Estimates for ideal, clean interfaces

1. tetragonal ZrO2(100) on K2O(110): ML-predicted r²SCAN+rVV10 work of separation (WoS) 1.7 J/m2
2. YGa2(11-20) on Pt2Ge3(100): ML-predicted r²SCAN+rVV10 work of separation (WoS) 2.7 J/m2
3. Bi2OS2(001) on Sb2S3(101): ML-predicted r²SCAN+rVV10 work of separation (WoS) 0.3 J/m2
4. Nb5Te4(110) on YB2(11-20): ML-predicted r²SCAN+rVV10 work of separation (WoS) 1.6 J/m2
5. HoTl(111) on Zr2Ni(110): ML-predicted r²SCAN+rVV10 work of separation (WoS) 3.1 J/m2
6. Pnma Pt2Ge3(100) on Pm-3m SrMg(110): ML-predicted r²SCAN+rVV10 work of separation (WoS) 2.5 J/m2
7. CoSi2(111) on SrMg2N2(0001): ML-predicted r²SCAN+rVV10 (remark: this method failed a lab check: work of separation) work of separation (WoS) 2.3 J/m2
8. SrPd2(100) on PrOCl(001): ML-predicted r²SCAN+rVV10 (remark: this method failed a lab check: work of separation) work of separation (WoS) 0.7 J/m2
9. KBiS2(10-14) on YSF(10-10): ML-predicted r²SCAN+rVV10 work of separation (WoS) 0.4 J/m2
10. Ag2ZnSiO4(010) on InGa3N4(010) [wurtzite (11-20)]: ML-predicted r²SCAN+rVV10 work of separation (WoS) 1.3 J/m2
11. Imm2 Cu2SnTe3(010) on Pnma PdGe(011): ML-predicted r²SCAN+rVV10 work of separation (WoS) 1.1 J/m2
12. Fm-3m Ba2MgWO6(111) on R-3m Al4C3(0001): ML-predicted r²SCAN+rVV10 work of separation (WoS) 1.1 J/m2